# Output of a DFT surrogate for known or invented materials (not simulated directly)

| Compound | Space group | Method | Estimated energy band gap [eV] |
|---|---|---|---|
| SrScO | P4/nmm | ML-r2SCAN | 0.0 |
| Sr₃Zn₂Sb₂As₂ | I4/mmm | ML-r2SCAN+rVV10 | 0.0 |
| Ti₃Tl₆Ir₆Pd₈Pt₃ | P-62m | ML-r2SCAN | 0.0 |
| AlCrSe₃ | P2₁/m | ML-r2SCAN+rVV10 | 1.1 |
| Te₁₅Mo₈Pt₃ | P2₁2₁2₁ | ML-r2SCAN | 0.1 |
| HfMn4Al13Pd9Ru2 | P1 | ML-r2SCAN | 0.0 |
| Si₃Sn₃Bi₈O₂₄ | P1 | ML-TASK | 4.0 |
| Mg₆ZrGa₂ | P-62m | ML-r2SCAN | 0.0 |
| Ru₂Se₃S | R-3 | ML-r2SCAN+rVV10 | 0.5 |
| LiHf₉Ti₃Cu₆ | P-1 | ML-r2SCAN | 0.0 |
| ScGaS₃O₁₂ | P-1 | ML-r2SCAN | 5.2 |
| Co₂(OH)₃Br | C2/m | ML-r2SCAN | 1.5 |
| LuBiTe₃ | R3m | ML-r2SCAN+rVV10 | 1.2 |
| SrSc2TiS6 | F-43m | ML-r2SCAN | 1.2 |
| Au₂InSb | Amm2 | ML-r2SCAN | 0.0 |
| TiRu₃O₆ | P6/mmm | ML-r2SCAN+U | 0.0 |